Surrogate-model predictions

crystal & symmetry & case & functional & result \\
\hline
zinc-blende GaAs & F-43m & Se on As's site next to W on Ga's site & estimated HSE06 & binding energy Eb for Se_As^• + W_Ga′ → (Se_As–W_Ga)^× (isolated defects minus complex) 0.75 eV \\
alpha-aluminum(III) oxide & - & pair made of As replacing O and P replacing Al & surrogate HSE06 & binding energy Eb for As_O′ + P_Al^× → (As_O–P_Al)′ (isolated defects minus complex) 1.77 eV \\
elemental silicon & - & pair made of a substitutional Pd dopant and Cl in an interstitial position & ML-HSE06 & binding energy Eb for neutral defects (isolated defects minus complex) 1.47 eV \\
A-type lanthanum sesquioxide & - & pair made of Mg replacing La and Cr in an interstitial position & surrogate HSE06 & binding energy Eb for Mg_La′ + Cr_i^••• → (Mg_La–Cr_i)^•• (isolated defects minus complex) 1.39 eV \\
indium gallium zinc oxide & P2/m & pair made of Li replacing Zn and P replacing O, alloy with ordered site occupancy & estimated HSE06 & binding energy Eb for Li_Zn′ + P_O^••••• → (Li_Zn–P_O)^•••• (isolated defects minus complex) 2.87 eV \\
baddeleyite-type hafnium(IV) oxide & - & pair made of Si replacing O and Ni in an interstitial position & ML-HSE06 & binding energy Eb for Si_O^•••••• + Ni_i^•• → (Si_O–Ni_i)^•••••••• (isolated defects minus complex) -2.06 eV \\
monoclinic zirconium(IV) oxide & P2_1/c & pair made of Na replacing Zr and Y replacing Zr & surrogate HSE06 & binding energy Eb for Fermi energy at mid-gap (isolated defects minus complex) -0.46 eV \\
zinc telluride & - & pair made of As replacing Zn and Ti replacing Zn & estimated HSE06 & binding energy Eb for Fermi energy at mid-gap (isolated defects minus complex) 0.27 eV \\
magnesium monoxide & - & pair made of Br replacing O and In replacing Mg & ML-predicted HSE06 & binding energy Eb for neutral defects (isolated defects minus complex) 0.83 eV \\
zinc-blende carborundum & - & pair made of Cr replacing Si and Ge replacing C & estimated HSE06 & binding energy Eb for Cr_Si^• + Ge_C^× → (Cr_Si–Ge_C)^• (isolated defects minus complex) 0.62 eV \\
wurtzite GaN & P63mc & Ag on Ga's site next to La on Ga's site & ML-HSE06 & binding energy Eb for Ag_Ga^• + La_Ga^× → (Ag_Ga–La_Ga)^• (isolated defects minus complex) 0.38 eV \\
cubic diindium trioxide & - & pair made of Sc replacing In and Se replacing O & ML-predicted HSE06 & binding energy Eb for Fermi energy at the conduction band edge (isolated defects minus complex) 0.03 eV \\